Approximate values from a learned model for real and hypothetical materials (not simulated directly)

When orthorhombic Zr3Ir2Zn in Pmma is calculated with ML-r²SCAN, the smallest intraband plasma frequency is 2.30 eV.